A machine-learned model estimated all of the following values to approximate the stated functional; they are not calculations or measurements. Some random noise has been added.

For the chlorine-vacancy pair (Cl_i–V_Ti) in rutile (TiO2), the binding energy (positive if they attract) (between neutral defects) expected from ML-predicted HSE06 is 5.1 eV.
For a Bi dopant on a Sb site adjacent to an Au dopant on a Ga site in zinc-blende GaSb, the ML-predicted HSE06 pairing energy (neutral defects, energy released on pairing) is 0.2 eV.
Evaluating the binding energy (positive if they attract) (between neutral defects) for the Bi–Mn complex (Bi_{O}–Mn_{i}) in rutile germanium oxide with ML-predicted HSE06 gives 0.9 eV.
Our ML-predicted HSE06 estimate of the binding energy (positive if they attract) (between neutral defects) for a silver–arsenic defect pair (Ag(i)–As(Cd)) in zinc-blende CdTe (F-43m, cubic) is about 1.0 eV.
For reference, the ML-predicted HSE06 pairwise binding energy for substitutional C on the Mo site immediately neighbouring Na substituting for Te in 1L MoTe2 (remark: all defects neutral) is about 1.7 eV.
For the binding energy of the complex for neutral defects (positive = bound) of Ni on B's site next to Sn on B's site in cubic BAs (F-43m), ML-predicted HSE06 yields -0.03 eV.
Method: ML-predicted HSE06; property: neutral-state binding energy; structure: the first-neighbour pair formed by Cl on the S sublattice and As at a site normally held by S in 1L MoS2; value: 1.7 eV.
Estimated binding energy (neutral pair from neutral constituents, > 0 is attractive) for a boron interstitial adjacent to a substitutional phosphorus impurity at the oxygen site in HfZrO4 (Pc, No. 7, an ordered alloy) (ML-predicted HSE06): 3.33 eV.
The short answer is that the ML-predicted HSE06 binding energy (> 0 is attractive) for neutral defects for a B–Pt defect pair (B_i–Pt_Ga) in cubic gallium monoarsenide is 2.33 eV.
The neutral-pair binding energy obtained with ML-predicted HSE06 for a single vanadium atom replacing W immediately neighbouring Ti at a site normally held by W in 1L WS2 is about 1.2 eV.
ML-predicted HSE06 puts the pair binding strength (energy by which the neutral pair lies below its separate neutral constituents) for the nearest-neighbour configuration of C substituting for Mo and one Ta atom in place of a host Mo atom in 1L MoS2 at 0.8 eV.
We report the ML-predicted HSE06 pair binding energy (positive if bound) for neutral defects for the v(Si)–Fe(i) complex in hafnon (HfSiO4) as 10.5 eV.
For Se on O's site next to interstitial Zn in HfZrO4 (Pc, an ordered alloy), the association energy for neutral pair from neutral constituents (energy released on pairing) expected from ML-predicted HSE06 is 0.5 eV.
Our ML-predicted HSE06 estimate of the binding energy (energy cost of separating the pair) for neutral defects for the complex formed by sulfur at an interstitial site and molybdenum at an interstitial site in AlN is 4.4 eV.
ML-predicted HSE06 predicts the pairing energy for neutral defects (positive means attraction) for the antimony-platinum pair (Sb_S–Pt_i) in cubic zinc sulfide to be 2.8 eV.
For a nearest-neighbor V_Al–Sb_As pair in zinc-blende aluminium arsenide, ML-predicted HSE06 gives the binding energy of the complex for neutral defects (energy released on pairing) as 0.98 eV.
System: F on S's site next to interstitial Na in 2H-WS2 (P63/mmc); functional: ML-predicted HSE06; pairing energy (neutral defects, positive if bound): about 0.9 eV.
